Estimated by a model fitted to DFT

P4/nmm SnO(001) on R-3m CuCrO2(1-102) by ML-estimated r2SCAN+rVV10 → separation work 0.52 J m-2
iron(110)/barium oxide (001) (rock salt structure) interface by ML-estimated r2SCAN+rVV10 (remark: this method failed a lab check: a work of adhesion's change between two substrates) → ideal work of separation (W_sep) 0.92 J m-2
P-3m1 Sc2C(0001) on Cmcm InI(010) by ML-estimated r2SCAN+rVV10 (remark: this method failed a lab check: work of separation) → separation work 1.68 J m-2
L12 ThRh₃(100) with a tetragonal zirconium dihydride (101) overlayer by ML-estimated r2SCAN+rVV10 → separation work 4.09 J m-2
P42/n Hf3Ge(100) on Fm-3m Au(100) by ML-estimated r2SCAN+rVV10 → separation work 3.89 J m-2
tetragonal dinickel boride (110) with a CsCl-type YAg(110) overlayer by ML-estimated r2SCAN+rVV10 → separation work 3.81 J m-2
hexagonal Nb₃S₄(11-20) with a cubic zirconium carbide (100) overlayer by ML-estimated r2SCAN+rVV10 → separation work 1.4 J m-2
trigonal silica(10-10) with an A15 Nb₃Au(110) overlayer by ML-estimated r2SCAN+rVV10 (remark: this method failed a lab check: work of separation) → separation work 3.45 J m-2
rhombohedral LiPb(10-11) with a hexagonal YCu₅(10-10) overlayer by ML-estimated r2SCAN+rVV10 → separation work 1.79 J m-2
Fm-3m Ir(111) on Fm-3m RbI(110) by ML-estimated r2SCAN+rVV10 (remark: this method failed a lab check: work of separation) → separation work 0.68 J m-2
I4/mmm In(110) on P-6m2 MoC(10-10) by ML-estimated r2SCAN+rVV10 → separation work 1.88 J m-2
trigonal platinum diselenide (0001) with a cubic yttrium dihydride (111) overlayer by ML-estimated r2SCAN+rVV10 → separation work 1.66 J m-2
orthorhombic iron monoboride (001) with a rhombohedral bismuth(01-15) overlayer by ML-estimated r2SCAN+rVV10 → separation work 1.48 J m-2
hexagonal tungsten diselenide (0001) with a rhombohedral indium fluoride (11-20) overlayer by ML-estimated r2SCAN+rVV10 → separation work 0.33 J m-2
I4/mcm Hf2Si(211) on R-3m KErS2(0001) by ML-estimated r2SCAN+rVV10 (remark: this method failed a lab check: work of separation) → separation work 0.35 J m-2
hexagonal strontium(10-10) with an orthorhombic Ir₃Si₄(100) overlayer by ML-estimated r2SCAN+rVV10 → separation work 2.46 J m-2
hexagonal molybdenum mononitride (10-11) with a tetragonal PdHg(110) overlayer by ML-estimated r2SCAN+rVV10 → separation work 2.22 J m-2
cubic rubidium hexachloroplatinate (100) with a monoclinic tantalum diarsenide (20-1) overlayer by ML-estimated r2SCAN+rVV10 (remark: this method failed a lab check: work of separation) → separation work 0.3 J m-2
Al3Sc(111) on Ta-ended TaN(0001) (ε-TaN structure) by ML-estimated r2SCAN+rVV10 (remark: this method has passed no lab check, and failed one on pairs that react) → ideal work of separation (W_sep) 4.44 J m-2
monoclinic lanthanum niobate (110) with a L12 VRh₃(100) overlayer by ML-estimated r2SCAN+rVV10 (remark: this method failed a lab check: work of separation) → separation work 1.26 J m-2
monoclinic aluminum niobate (20-1) with a face-centered cubic rhodium(111) overlayer by ML-estimated r2SCAN+rVV10 (remark: this method failed a lab check: work of separation) → separation work 0.84 J m-2
aluminum(001)/Si-terminated pentatungsten trisilicide (110) (W5Si3 structure) interface by ML-estimated r2SCAN+rVV10 (remark: this method has passed no lab check, and failed one on pairs that react) → ideal work of separation (W_sep) 2.1 J m-2
simple cubic polonium(100) with a monoclinic tantalum diantimonide (10-1) overlayer by ML-estimated r2SCAN+rVV10 → separation work 0.61 J m-2
tetragonal CuMnAs(100) with a face-centered cubic platinum(100) overlayer by ML-estimated r2SCAN+rVV10 → separation work 3.97 J m-2
tetragonal dimolybdenum nitride (001) with an orthorhombic AuSn₄(110) overlayer by ML-estimated r2SCAN+rVV10 → separation work 2.14 J m-2
hexagonal nickel antimonide (10-10) with a monoclinic Nb₆C₅(11-1) overlayer by ML-estimated r2SCAN+rVV10 → separation work 2.22 J m-2
P-6m2 NbN(10-11) on R-3m Ba3As2O8(01-12) by ML-estimated r2SCAN+rVV10 (remark: this method failed a lab check: work of separation) → separation work 1.38 J m-2
tetragonal thallium indium diselenide (211) with a body-centered cubic molybdenum(110) overlayer by ML-estimated r2SCAN+rVV10 (remark: this method failed a lab check: work of separation) → separation work 2.47 J m-2
tetragonal Ti₅Si₄(001) with a cubic tantalum carbide (100) overlayer by ML-estimated r2SCAN+rVV10 → separation work 2.24 J m-2
trigonal germanium dioxide (10-10) with a CrSi2-type tantalum digermanide (0001) overlayer by ML-estimated r2SCAN+rVV10 (remark: this method failed a lab check: work of separation) → separation work 2.66 J m-2
tetragonal Ta₂Ni(101) with a hexagonal magnesium(10-10) overlayer by ML-estimated r2SCAN+rVV10 → separation work 2.82 J m-2
face-centered cubic silver(110) with a rhombohedral molybdenum diboride (10-14) overlayer by ML-estimated r2SCAN+rVV10 → separation work 2.29 J m-2